Estimates, from a fitted model

Columns: ML-estimated linear expansion coefficient [10⁻⁶/K]; ML-estimated incompressibility [GPa]
Si2Os3 7.8 290
Ca2Ga2Ni 19 55
SrZr6Co6Si11 10 150
NaGaGe2S6 12 29.1
Sc0.71Tb0.29Al3 15 85
Mg3(AsCu4)2 19 94
K3PO4 27 38.9
NaNbP2O8 15 34.0